Output of a DFT surrogate for real and hypothetical materials (not simulated directly).

We ran ML-r²SCAN on MoRu on amorphous HfO2 with 2 O/nm² between them (remark: a learned potential made the glass) and found that its unrelaxed work of adhesion is 2.78 J/m^2. When a Bi3Ba/a-HfO2 gate stack, with 7 O/nm² at the interface is calculated with ML-r²SCAN (remark: a learned potential made the glass), the unrelaxed work of adhesion is 2.79 J/m^2.